Estimates, from a fitted model

# ML-estimated Young modulus [gigapascals]; ML-estimated highest optical mode frequency [cm⁻¹]; ML-estimated volume per atom [Å^3]; ML-estimated rigidity [GPa]; ML-estimated heat of formation [eV/atom]
Ru5Pt, 422, 254, 13.8, 163, 0.00
Al2Co3Si3, 242, 401, 12.8, 91, -0.44
Hf2Ir3, 257, 203, 16.6, 95, -0.88
V2P0.37As0.63C, 317, 678, 11.6, 129, -0.63
Ni0.52Au0.48, 137, 219, 13.8, 49.3, 0.03
Ti0.8W0.2C, 502, 716, 10.3, 212, -0.84
Ti0.05Mo0.95C, 509, 670, 10.4, 215, -0.22
Nb8N, 167, 568, 16.5, 60, -0.28
Ge2Ta2O, 174, 486, 16.0, 68, -0.95
SrAs2C2 (P4/mbm, tetragonal), 36.3, 1472, 23, 14.7, 0.01
MgB1.99C0.01, 278, 734, 9.6, 120, -0.23
Cr0.2Co1.8AlB2, 298, 816, 9.1, 123, -0.40
Cd3InN, 75, 310, 19.1, 29.0, 0.18
Ca0.9Sr0.1CdGe, 81, 221, 24, 34.4, -0.49
ZrC0.8836Al0.0564, 352, 638, 13.6, 147, -1.03
Mo2Si, 329, 455, 14.3, 126, -0.37
Ni9Sn4, 153, 269, 13.5, 54, -0.22
Ba2InGeAs3, 60, 241, 30, 24.4, -0.85
RhNiSi5, 163, 421, 14.5, 61, -0.36
Zr0.92Si0.08N0.99, 378, 572, 11.9, 154, -1.83
LiInNi2, 112, 392, 13.4, 43.5, -0.24
Gd2MgAl2O7, 256, 769, 10.8, 104, -3.61
Hf0.05Ti0.95, 118, 236, 17.8, 45.4, -0.03
RbSbSO6, 76, 1222, 14.7, 31.0, -1.76